Estimates, from a fitted model

For each compound: ML-estimated fundamental gap [eV]; ML-estimated hardness [gigapascals]; ML-estimated thermal conductivity [W/mK]; ML-estimated formation enthalpy [eV/atom]
Sb<sub>13</sub>Se<sub>17</sub>Br<sub>3</sub> = 1.25 0.76 0.74 -0.28
LiPTeO5 = 4.57 4.56 1.95 -2.03
V<sub>3</sub>Pb<sub>5</sub>Br<sub>0.02</sub>Cl<sub>0.98</sub>O<sub>12</sub> = 2.91 2.28 0.99 -1.89
Zn0.29Cd0.71S = 2.67 1.45 5.6 -0.84
Nd<sub>0.7</sub>La<sub>0.3</sub>GaS<sub>3</sub> = 2.35 3.47 0.93 -1.67
Cs<sub>1.93</sub>K<sub>0.07</sub>AgBiBr<sub>6</sub> = 2.14 0.73 0.347 -1.26
BaZn<sub>11</sub>As<sub>6</sub>P<sub>2</sub> = 0.61 3.04 1.39 -0.42
AgNbS<sub>2</sub>O<sub>7</sub> = 3.01 3.58 1.39 -1.63
Ba<sub>3</sub>Tm<sub>4</sub>CdS<sub>10</sub> = 2.78 3.55 1.05 -2.23
Cs<sub>2</sub>AgBi<sub>0.5</sub>As<sub>0.5</sub>Br<sub>6</sub> = 2.17 0.78 0.334 -1.20
Lu<sub>0.51</sub>Ho<sub>0.49</sub>VO<sub>4</sub> = 3.67 7.1 6.5 -3.15
Cu<sub>2</sub>CdI<sub>4</sub> = 2.80 0.99 0.93 -0.52
Sr0.1Eu0.9In2As2 = 0.18 3.23 2.65 -0.75
As<sub>2</sub>W<sub>2</sub>O<sub>9</sub> = 3.11 4.16 2.26 -1.84
EuGeRbSe4 (space group P212121) = 1.39 1.69 0.88 -1.23
Ge<sub>0.18</sub>Sn<sub>0.82</sub>Bi<sub>4</sub>Te<sub>7</sub> = 0.18 0.70 0.76 -0.21